Approximate values: calculated results with some random noise added.

Note on a nearest-neighbor $\mathrm{S_{C}}$–$\mathrm{Va_{C}}$ pair in 4H-SiC: complex binding energy (($\mathrm{S_{C}}$–$\mathrm{Va_{C}}$)$^{+3}$ formed from $\mathrm{S_{C}}^{+2}$ + $\mathrm{Va_{C}}^{+1}$, positive = bound) with approximate hybrid DFT (HSE06) is -0.04 eV.
Approximate DFT (r2SCAN) migration barrier E$_{m}$ in the [0 1 0] direction for $\mathrm{Ar_{i}}$ diffusion in orthorhombic YF$_{3}$ (neutral charge state) (remark: In r2SCAN another form that isn't compact lies up to 0.2 eV below the one that the barrier counts from): 0.12 eV.
Method: approximate DFT (r2SCAN); property: 3D migration barrier; structure: $\mathrm{B_{i}}$ diffusion in bixbyite Y$_{2}$O$_{3}$ (3+ charge state); value: 2.53 eV.
Turning to $\mathrm{Ni_{i}}$ diffusion in rhombohedral YOF (2+ charge state, unpaired electrons: 2) (remark: In r2SCAN the search met a form with two or more host atoms on other elements' sites, 2.5 eV under the path's top), the approximate hybrid DFT (HSE06) migration barrier in the (0 0 1) plane amounts to 2.98 eV.
